Machine-learning estimates, not calculations

hexagonal V$_{2}$AlC(0001)/C40 NbGe$_{2}$(10$\bar{1}$0) interface / ML-predicted r2SCAN+rVV10 / work per unit area to separate the interface into two free surfaces: 3.91 J m-2